Surrogate-model predictions

| formula | theory | remark | separation work [J/m²] |
|---|---|---|---|
| P63mc MoN(11-20) on I41/amd Mo2N(101) | ML-r2SCAN+rVV10 | - | 4.6 |
| hexagonal zinc(0001)/A15 Nb₃Te(110) interface | ML-r2SCAN+rVV10 | - | 3.7 |
| hexagonal Zr₅Si₃(101̄0)/cubic iron(110) interface | ML-r2SCAN+rVV10 | - | 4.3 |
| cubic YMg(110)/cubic tantalum carbide (100) interface | ML-r2SCAN+rVV10 | - | 2.6 |
| cubic scandium dodecaboride (100)/tetragonal niobium phosphide (001) interface | ML-r2SCAN+rVV10 | - | 4.1 |
| trigonal Ge₂As₂Te₅(0001)/tetragonal Ba₂ZrO₄(001) interface | ML-r2SCAN+rVV10 | - | 0.4 |
| Pm-3m Ni3Ge(100) on Pnma TiSi(210) | ML-r2SCAN+rVV10 | - | 4.9 |
| hexagonal LaGa₂(101̄2)/α-MoGe₂(001) interface | ML-r2SCAN+rVV10 | - | 2.5 |
| tetragonal VNi₃(001)/orthorhombic nickel monosilicide (001) interface | ML-r2SCAN+rVV10 | - | 4.4 |
| rutile ruthenium dioxide (110)/orthorhombic Y₃TaO₇(110) interface | ML-r2SCAN+rVV10 | this method failed a lab check: work of separation | 1.5 |
| cubic rubidium iodide (100)/trigonal tin disulfide (0001) interface | ML-r2SCAN+rVV10 | - | 0.2 |
| Fm-3m LaH2(111) on Fm-3m Ag(111) | ML-r2SCAN+rVV10 | - | 1.6 |